Estimates from a network trained on simulations (not first-principles results):

amorphous As7Zr8Te85
functional: ML-r²SCAN with HSE06's shift
remark: a learned potential made the glass; this method failed a lab check
predicted E_Tauc: 0.61 eV

amorphous Ge51Hf31Zr18 oxynitride with 25% N
functional: ML-r²SCAN with HSE06's shift
remark: a learned potential made the glass; this method failed a lab check
predicted E_Tauc: 3.78 eV

amorphous 56.2GeO2–35.7BaO–8.1Nb2O5 (mol%)
functional: ML-r²SCAN with HSE06's shift
remark: a learned potential made the glass; this method failed a lab check
predicted E_Tauc: 4.75 eV

a-Ga0.8Ba0.2O0.52N0.587
functional: ML-r²SCAN with HSE06's shift
remark: a learned potential made the glass; this method failed a lab check
predicted E_Tauc: 2.67 eV

amorphous Ti57Bi43 oxide
functional: ML-r²SCAN with HSE06's shift
remark: a learned potential made the glass; this method failed a lab check
predicted E_Tauc: 3.63 eV

a-Al54S27Te19
functional: ML-r²SCAN with HSE06's shift
remark: a learned potential made the glass; this method failed a lab check
predicted E_Tauc: 1.83 eV

amorphous 38.4Al2O3–21.6P2O5–40SiO2 (mol%)
functional: ML-r²SCAN with HSE06's shift
remark: a learned potential made the glass; this method failed a lab check
predicted E_Tauc: 6.85 eV

amorphous Ti56Te23Hf21 oxide
functional: ML-r²SCAN with HSE06's shift
remark: a learned potential made the glass; this method failed a lab check
predicted E_Tauc: 3.85 eV